Calculated results with some random noise added

{"compound": "monoclinic ZrO2", "space_group": "P21/c", "system": "Ca on Zr's site next to F on O's site", "method": "approximate hybrid DFT (HSE06)", "complex binding energy (EF = Ev + Eg/2, positive = bound) [eV]": 1.2}
{"compound": "monoclinic HfO₂", "space_group": "P2₁/c", "system": "complex formed by interstitial Li and a Mg atom occupying a Hf lattice site (Liᵢ–Mg_Hf)", "method": "approximate hybrid DFT (HSE06)", "remark": "some electrons of Li_i(-1) may be the host's own", "complex binding energy (n-type limit, EF = Ec, positive = bound) [eV]": 0.63}
{"compound": "sapphire (Al₂O₃)", "system": "missing O atom (V_O)", "method": "approximate hybrid DFT (HSE06)", "charge-state transition level (1+/0) referenced to the VBM [eV]": 4.66}
{"compound": "ZB GaAs", "system": "complex formed by a missing Ga atom and a Mg atom occupying a Ga lattice site (V_Ga–Mg_Ga)", "method": "approximate hybrid DFT (HSE06)", "remark": "Mg_Ga–v_Ga(0) can rearrange into a lower defect; the host may rearrange around Mg_Ga–v_Ga(0); Mg_Ga–v_Ga can rearrange into a lower defect; v_Ga can rearrange into a lower defect", "complex binding energy (Mg_Ga[1−] + V_Ga[0] + h⁺ → (Mg_Ga-V_Ga)[0], positive = bound) [eV]": 0.8}
{"compound": "orthorhombic Si₂N₂O", "system": "diffusion of interstitial Mn, q = +2, unpaired electrons: 5", "method": "approximate DFT (r2SCAN)", "energy barrier for migration along [0 0 1] [eV]": 1.05}
{"compound": "alpha-GaN", "system": "complex formed by a Mg atom occupying a Ga lattice site and a Be atom occupying a Ga lattice site (Mg_Ga–Be_Ga)", "method": "approximate hybrid DFT (HSE06)", "charge-state transition level (1−/2−) referenced to the VBM [eV]": 1.22}
{"compound": "h-BN", "space_group": "P6₃/mmc", "system": "complex formed by a missing N atom and a Mg atom occupying a B lattice site (V_N–Mg_B)", "method": "approximate hybrid DFT (HSE06)", "complex binding energy (EF = Ev + Eg/2, positive = bound) [eV]": 4.52}
{"compound": "low quartz (SiO₂)", "system": "oxygen divacancy (V_O–V_O)", "method": "approximate hybrid DFT (HSE06)", "remark": "v_O–v_O(+2) may not be converged", "charge-state transition level (2+/0) referenced to the VBM [eV]": 2.47}
{"compound": "diamond-cubic Ge", "space_group": "Fd3̄m", "system": "complex formed by interstitial H and substitutional In (Hᵢ–In_Ge)", "method": "approximate hybrid DFT (HSE06)", "complex binding energy (n-type limit, EF = Ec, positive = bound) [eV]": 0.01}
{"compound": "4H-SiC", "system": "complex formed by a Ti atom occupying a Si lattice site and a Ge atom occupying a Si lattice site (Ti_Si–Ge_Si)", "method": "approximate hybrid DFT (HSE06)", "charge-state transition level (0/1−) referenced to the VBM [eV]": 2.89}
{"compound": "cubic Y2O3", "space_group": "Ia-3", "system": "F on O's site next to Ge on Y's site", "method": "approximate hybrid DFT (HSE06)", "charge-state transition level (2+/0) referenced to the VBM [eV]": 3.62}
{"compound": "wurtzite AlN", "system": "complex formed by a missing Al atom and an Y atom occupying an Al lattice site (V_Al–Y_Al)", "method": "approximate hybrid DFT (HSE06)", "remark": "Y_Al–v_Al can rearrange into a lower defect; v_Al can rearrange into a lower defect", "complex binding energy (n-type limit, EF = Ec, positive = bound) [eV]": 0.77}
{"compound": "La2O3", "space_group": "P-3m1", "system": "Zn migration by the interstitial mechanism, hexagonal, charge +2", "method": "approximate DFT (r2SCAN)", "remark": "The lowest form's or the saddle's largest moves, in the smaller cell and then in HSE06, add up to over 0.8 Å, so HSE06's value is less sure", "migration energy for two-dimensional diffusion in the (0 0 1) plane [eV]": 0.26}
{"compound": "rutile SnO2", "space_group": "P42/mnm", "system": "F on O's site next to a vacancy of Sn", "method": "approximate hybrid DFT (HSE06)", "remark": "the host may rearrange around F_O–v_Sn(+1); the host may rearrange around F_O–v_Sn(0); F_O–v_Sn can rearrange into a lower defect", "charge-state transition level (1+/0) referenced to the VBM [eV]": 1.49}
{"compound": "ZB InP", "system": "complex formed by a Be atom occupying an In lattice site and a Be atom occupying an In lattice site (Be_In–Be_In)", "method": "approximate hybrid DFT (HSE06)", "remark": "the host may rearrange around Be_In–Be_In(0)", "complex binding energy (Be_In[1−] + Be_In[1−] + 2 h⁺ → (Be_In-Be_In)[0], positive = bound) [eV]": 0.3}
{"compound": "rutile TiO2", "space_group": "P42/mnm", "system": "Mg on Ti's site", "method": "approximate hybrid DFT (HSE06)", "remark": "sensitive to the host's soft mode", "charge-state transition level (0/2−) referenced to the VBM [eV]": -0.23}
{"compound": "CdTe", "space_group": "F-43m", "system": "As migration by the vacancy mechanism, zinc-blende, on Te's site, paired with a vacancy of Te, charge +1", "method": "approximate hybrid DFT (HSE06)", "E_mig for 3D diffusion [eV]": 1.34}
{"compound": "β-Si3N4", "space_group": "P63/m", "system": "O on N's site next to Si on N's site", "method": "approximate hybrid DFT (HSE06)", "remark": "the host may rearrange around O_N(0)", "complex binding energy (neutral defects, positive = bound) [eV]": 2.41}
{"compound": "beta-Ga₂O₃", "system": "complex formed by a Si atom occupying a Ga lattice site and a Ge atom occupying a Ga lattice site (Si_Ga–Ge_Ga)", "method": "approximate hybrid DFT (HSE06)", "complex binding energy (neutral defects, positive = bound) [eV]": -0.46}
{"compound": "rhombohedral LaAlO₃", "system": "diffusion of O-site F via O vacancies, q = +3", "method": "approximate hybrid DFT (HSE06)", "remark": "The guest and the vacancy have formal charges of one sign, so they may repel, and be kept together only by the definition", "E_mig for 3D diffusion [eV]": 0.68}
{"compound": "wurtzite BeO", "space_group": "P6₃mc", "system": "complex formed by a missing O atom and a B atom occupying a Be lattice site (V_O–B_Be)", "method": "approximate hybrid DFT (HSE06)", "remark": "B_Be–v_O can rearrange into a lower defect", "complex binding energy (B_Be[1+] + V_O[0] → (B_Be-V_O)[1+], positive = bound) [eV]": 0.26}
{"compound": "zinc-blende AlAs", "system": "diffusion of Al-site Fe via Al vacancies, q = -3, unpaired electrons: 5", "method": "approximate hybrid DFT (HSE06)", "E_mig for 3D diffusion [eV]": 1.58}
{"compound": "bixbyite Sc₂O₃", "system": "diffusion of interstitial Zn, q = 0", "method": "approximate hybrid DFT (HSE06)", "E_mig for 3D diffusion [eV]": 0.75}
{"compound": "ordered Hf₀.₅Zr₀.₅O₂", "space_group": "Pc", "system": "complex formed by a Sc atom occupying a Hf lattice site and a Mg atom occupying a Hf lattice site (Sc_Hf–Mg_Hf), an ordered alloy", "method": "approximate hybrid DFT (HSE06)", "remark": "the host may rearrange around Mg_Hf–Sc_Hf(0); the host may rearrange around Mg_Hf(+1); a lower state of Mg_Hf(+1) may be missing", "complex binding energy (Mg_Hf[1+] + Sc_Hf[1−] → (Mg_Hf-Sc_Hf)[0], positive = bound) [eV]": 1.23}
{"compound": "zinc-blende ZnS", "system": "complex formed by interstitial H and a Na atom occupying a Zn lattice site (Hᵢ–Na_Zn)", "method": "approximate hybrid DFT (HSE06)", "complex binding energy (p-type limit, EF = Ev, positive = bound) [eV]": 1.05}
{"compound": "cubic diamond (C)", "system": "complex formed by interstitial H and substitutional B (Hᵢ–B_C)", "method": "approximate hybrid DFT (HSE06)", "complex binding energy (n-type limit, EF = Ec, positive = bound) [eV]": -1.23}
{"compound": "InGaZnO4", "space_group": "P2/m", "system": "Ta migration by the interstitial mechanism, ordered crystalline, charge +5", "method": "approximate DFT (r2SCAN)", "remark": "The r2SCAN search in the smaller supercell gave a path whose top lies 0.4 eV above this path's highest saddle in that same cell; In r2SCAN a form with the displaced host atom further from the guest, or the host further rearranged, lies up to 1.2 eV below the lowest compact form", "energy barrier for migration along [0 1 0] [eV]": 2.06}
{"compound": "InGaAs2", "space_group": "P-4m2", "system": "W migration by the interstitial mechanism, ordered zinc-blende, charge +2, unpaired electrons: 2", "method": "approximate DFT (r2SCAN)", "remark": "The search reached its limit of time before it had tried every likely hop, so a lower path is likelier than usual; If the spin changes on the way, to 4 unpaired electrons, the barrier in HSE06 could be as low as 0.90 eV", "migration energy for two-dimensional diffusion in the (0 0 1) plane [eV]": 1.17}
{"compound": "bcc Nb", "system": "diffusion of Nb-site Ge via Nb vacancies", "method": "approximate DFT (r2SCAN)", "E_mig for 3D diffusion [eV]": 0.96}
{"compound": "diamond cubic Si", "space_group": "Fd-3m", "system": "B on Si's site next to interstitial Co", "method": "approximate hybrid DFT (HSE06)", "complex binding energy (neutral defects, positive = bound) [eV]": 1.54}
{"compound": "MgO", "space_group": "Fm-3m", "system": "Ti on Mg's site next to interstitial H", "method": "approximate hybrid DFT (HSE06)", "charge-state transition level (2+/1+) referenced to the VBM [eV]": 3.63}
{"compound": "CaF₂", "space_group": "Fm3̄m", "system": "complex formed by interstitial H and a La atom occupying a Ca lattice site (Hᵢ–La_Ca)", "method": "approximate hybrid DFT (HSE06)", "remark": "the host may rearrange around La_Ca–H_i(-1)", "complex binding energy (La_Ca[0] + Hᵢ[1−] → (La_Ca-Hᵢ)[1−], positive = bound) [eV]": 0.82}